1. orthorhombic Cd3Cr9S16 in No. 36: ML-r2SCAN electronic permittivity by r2SCAN 10
2. monoclinic Nd2Nb2Mo3O17 in No. 15: ML-HSE06, on the structure from r2SCAN electronic permittivity in HSE06 3.7
3. rhombohedral ordered Cs0.25Rb0.5K0.25Au in No. 166: ML-r2SCAN electronic permittivity by r2SCAN 5.8
4. orthorhombic MnIn2TeO8 in No. 65: ML-HSE06 electronic permittivity 4.8
5. monoclinic Ca4Sn3Cl4O8 in No. 5: ML-r2SCAN0 electronic permittivity 3.1
6. tetragonal Ba2CaTh4B2O14 in No. 121: ML-r2SCAN electronic permittivity 4.1
7. monoclinic BaCO3 (barium carbonate) in No. 12: ML-r2SCAN electronic permittivity 2.7
8. triclinic Cs8MgNi3Ag4O16 in No. 2: ML-HSE06 electronic permittivity 3.6